ML-RPBE predicts that the (112) face of HoZn₂Rh₂ in No. 139 has an Ead of O using RPBE of -0.27 eV. ML-r²SCAN gives the (102) face of MgTiPdPt in No. 47 an energy of adsorption of OH (r²SCAN meta-GGA) of -1.96 eV. ML-RPBE gives the (012) face of Rh₂SbTe₃ in No. 7 a CH₃ adsorption energy using the revised PBE functional of Hammer, Hansen and Nørskov of 0.94 eV. an ML model of the study of adsorption in HSE06 (starting from r2SCAN+rVV10's structures) gives the (112) face of ordered Hg₀.₅Zn₀.₅Te in No. 115 an E_ads of CO (HSE06) of -0.20 eV. an ML model of the study of adsorption in HSE06+D4 (starting from r2SCAN's structures) predicts that the (101̄7) face of La₅Au₂P₃Sb₂ in No. 166 has a HSE06-D4 adsorption energy of OH of -1.53 eV. ML-RPBE predicts that the (10-11) surface of Sr2GaAu in P-31m has a CO adsorption energy using the revised PBE functional of Hammer, Hansen and Nørskov of -0.76 eV. ML-RPBE predicts that the (010) face of CuNiSe₂ in No. 2 has an OOH adsorption energy using the revised PBE functional of Hammer, Hansen and Nørskov of 4.37 eV. an ML model of the study of adsorption in HSE06+D4 (starting from r2SCAN's structures) predicts that the (201) surface of PrTlS3 in Pnma has a HSE06-D4 adsorption energy of OH of 0.57 eV. ML-RPBE predicts that the (110) surface of Sr2Cu11Ge4 in Cmcm has an Ead of H using RPBE of -0.33 eV. ML-RPBE gives the (130) face of Zr₃Cu₂As₃ in No. 63 an Ead of N using RPBE of -1.35 eV. ML-r²SCAN gives the (112) surface of ZrCuGe2 in P4/nmm an energy of adsorption of H₂O (r²SCAN meta-GGA) of -0.96 eV. an ML model of the study of adsorption in HSE06+D4 (starting from r2SCAN's structures) gives the (201) surface of MoHf7O16 in P2/m a HSE06-D4 adsorption energy of H₂O of -1.22 eV.